Rough figures, taken from calculations and perturbed at random.

According to approximate DFT (r2SCAN), the energy barrier for three-dimensional migration for Zr-vacancy-assisted migration of Zr-site vanadium in ZrN (Fm-3m, #225, rock-salt) (remark: The lowest form has the vacancy as far from the guest as the definition allows, so they may repel, and be kept together only by the definition) equals about 3.91 eV.
The entry for O-vacancy-assisted migration of O-site Cl in SnO (P4/nmm, #129, tetragonal, q=+1) records the approximate DFT (r2SCAN) migration barrier within the (0 0 1) plane as 1.6 eV.
Going by approximate hybrid DFT (HSE06), the energy barrier for three-dimensional migration for N migration by the vacancy mechanism in Ge (Fd-3m, diamond-cubic, on Ge's site, paired with a vacancy of Ge, charge -1) (remark: At the lowest form or the saddle a carrier is only weakly bound, and spreads over much of the supercell) should be about 3.1 eV.
The migration barrier within the (0 0 1) plane obtained with approximate DFT (r2SCAN) for H interstitial migration in BN (P63/mmc, #194, hexagonal, q=-1) is about 0.4 eV.
The energy barrier for migration along [0 0 1] obtained with approximate DFT (r2SCAN) for Si interstitial migration in GeO2 (P42/mnm, #136, rutile, q=+2) (remark: At the lowest form or the saddle a carrier is only weakly bound, and spreads over much of the supercell) is about 2.2 eV.
Approximate hybrid DFT (HSE06) energy barrier for three-dimensional migration for Te-vacancy-assisted migration of Te-site P in CdTe (q=+1): 1.84 eV.
Here the energy barrier for migration along [1 0 1] for Ta interstitial migration in ZrO2 (P21/c, #14, monoclinic, q=+5) (remark: The lowest form's or the saddle's largest moves, in the smaller cell and then in HSE06, add up to over 0.8 Å, so HSE06's value is less sure) is given by approximate hybrid DFT (HSE06) as about 2.35 eV.
Note that the approximate DFT (r2SCAN) energy barrier for three-dimensional migration for Sb migration by the vacancy mechanism in Ge (Fd-3m, diamond-cubic, on Ge's site, paired with a vacancy of Ge, charge -2, unpaired electrons: 1) (remark: At the lowest form or the saddle a carrier is only weakly bound, and spreads over much of the supercell; The program warned of excitonic_instability at the lowest form or on the highest hop, so an electronic state may not be the lowest) is 0.92 eV.
In approximate DFT (r2SCAN), the energy barrier for migration along [0 0 1] associated with Be interstitial migration in GeO2 (P3121, #152, α-quartz, q=+2) is about 0.35 eV.
Going by approximate DFT (r2SCAN), the migration barrier within the (0 0 1) plane for Y-vacancy-assisted migration of Y-site Fe in YOF (R-3m, #166, rhombohedral, q=-3, unpaired electrons: 5) should be 3.63 eV.
Using approximate DFT (r2SCAN), we find that the energy barrier for three-dimensional migration for Ga migration by the vacancy mechanism in Au (Fm-3m, fcc, on Au's site, paired with a vacancy of Au) is 0.23 eV.
Note on Ti interstitial migration in Ga2O3 (C2/m, #12, β-phase, q=+4): energy barrier for migration along [0 0 1] with approximate hybrid DFT (HSE06) is 1.4 eV.
According to approximate DFT (r2SCAN), the migration barrier within the (0 0 1) plane for Co migration by the interstitial mechanism in La2O3 (P-3m1, hexagonal, charge 0, unpaired electrons: 1) equals about 0.44 eV.
Next is Fe interstitial migration in BN (P63/mmc, #194, hexagonal, q=0, unpaired electrons: 2), where approximate DFT (r2SCAN) puts the migration barrier within the (0 0 1) plane at 1.10 eV.
For Au interstitial migration in CaF2 (Fm-3m, #225, fluorite-type, q=-1) (remark: In r2SCAN a form with the displaced host atom further from the guest, or the host further rearranged, lies up to 0.6 eV below the lowest compact form; The lowest form's or the saddle's largest moves, in the smaller cell and then in HSE06, add up to over 0.8 Å, so HSE06's value is less sure), we find the approximate DFT (r2SCAN) migration barrier within the (1 1 1) plane to be 0.03 eV.
The energy barrier for three-dimensional migration obtained with approximate DFT (r2SCAN) for Rh-vacancy-assisted migration of Rh-site Ga in Rh is about 1.41 eV.
The predicted energy barrier for three-dimensional migration for Cr interstitial migration in CdTe (q=+1, unpaired electrons: 5) (remark: The lowest form's or the saddle's largest moves, in the smaller cell and then in HSE06, add up to over 0.8 Å, so HSE06's value is less sure), using approximate DFT (r2SCAN), is 0.46 eV.
System: Zn interstitial migration in GaAs (q=0); functional: approximate DFT (r2SCAN); energy barrier for three-dimensional migration: about 1.1 eV.
